# ML estimates for materials that may not exist

Au7Se5 (space group C2/m, No. 12)
functional: ML-r2SCAN
bare plasma frequency ωpl: 2.68 eV

Gd4Cl9F3 (space group P2_1, No. 4), Gd_{i}
functional: ML-r2SCAN+rVV10 with HSE06 band edges
remark: further charges may be stable
(0/−) CTL above the VBM: 5.55 eV

TaNi2TeSe bilayer
functional: ML-r2SCAN+rVV10
remark: this method failed a lab check
W_sep: 0.366 J/m2

melt-quenched amorphous GeO2-MgO-WO3 (43 mol% MgO and 12 mol% WO3, balance GeO2)
functional: ML-r2SCAN
remark: a learned potential made the glass
static dielectric constant: 9.3

cobalt (0001) coating on sodium oxide (111)
functional: ML-r2SCAN+rVV10 with HSE06 band edges
electron barrier height: 2.55 eV

AgTiNbO5 (space group C2/m), (20-1) surface
functional: ML-PBEsol
surface energy γ: 0.61 J/m2

cesium oxide (0001) on a silver pertechnetate (001) substrate
functional: ML-r2SCAN+rVV10 with HSE06 band edges
VBO (Cs2O − AgTcO4): 1.87 eV

melt-quenched amorphous S36Se31Si23As10
functional: an ML model of a learned potential
dens.: 2.58 g/cc

Zr(AsO4)F (space group C2/c, No. 15)
functional: ML-r2SCAN
electron effective mass: 1.48 m_e

amorphous Ta81K19 oxynitride with 50% N
functional: ML-r2SCAN+rVV10
remark: a learned potential made the glass
modulus of elasticity: 105 GPa

Ba2RuO5 (space group P4/mcc, No. 124)
functional: ML-r2SCAN
predicted bandgap: 0.24 eV

(010) Tb16WP15 surface (space group Pca2_1, No. 29)
functional: ML-r2SCAN
surface energy γ: 1.05 J/m2